compound & theory & remark & E$_c$ − E$_F$ at the interface [eV] \\
\hline
HfH2 on BeTe(001) & ML-r2SCAN with HSE06 band edges & this method failed a lab check & 1.34 \\